Estimated by a model fitted to DFT

Formula & Space group & Case & Functional & Remark & Result \\
\hline
rock-salt MgO & - & nearest-neighbour pair of a single As atom replacing O and one C atom in place of a host O atom & ML-HSE06 & - & energy released by the reaction As_O(+1) + C_O(+2) → As_O–C_O(+3) 3.05 eV \\
germanium & - & Ga_Ge-O_i complex & ML-HSE06 & - & pair binding energy (Ga_Ge(-1) + O_i(0) → Ga_Ge–O_i(-1)) 0.12 eV \\
LiTaO3 & R3c & Ni atom at an interstitial site [+1], rhombohedral & surrogate r2SCAN & - & migration energy 1.17 eV \\
Hf0.5Zr0.5O2 in hafnia's polar orthorhombic form, with Hf and Zr in alternate (001) planes & - & Y_Hf substitution beside copper on the hafnium site & surrogate HSE06 & shallow levels aren't counted & CBM-referenced depth of ε(+2/+1) 5.18 eV \\
silicon & - & nearest-neighbor pair of an O atom at an interstitial site and Ag in place of one Si atom & surrogate HSE06 & - & binding energy, neutral complex from neutral partners 0.5 eV \\
θ-Al2O3 & - & nearest-neighbour configuration of the H interstitial and one Y atom in place of a host Al atom & surrogate HSE06 & shallow levels aren't counted & transition level for +1/-1 relative to the VBM 4.26 eV \\
polar orthorhombic HfO2 & Pca21 & Al on Hf's site next to B on Hf's site & estimated HSE06 & - & neutral-state association energy 1.25 eV \\
zinc-blende InP & - & Fe on the In site paired with Se substituting for P & surrogate HSE06 & shallow levels aren't counted & +1/0 level relative to the VBM 0.24 eV \\
hafnon (HfSiO4) & - & P_Si-Fe_i complex & ML-estimated HSE06 & shallow levels aren't counted & position of the +1/-1 level above the VBM 5.35 eV \\
bixbyite Y2O3 & - & Sc_Y-C_i pair & ML-predicted HSE06 & shallow levels aren't counted & +1/0 ionization level above the VBM 2.9 eV \\
bulk hexagonal BN & - & Nb occupying one B site in the first coordination shell of substitutional Sr on the B site & ML-estimated HSE06 & - & neutral-state association energy 2.62 eV \\
BeO & P63mc & C migration by the interstitial mechanism, wurtzite, charge +2 & ML-estimated r2SCAN & - & migration enthalpy 1.72 eV \\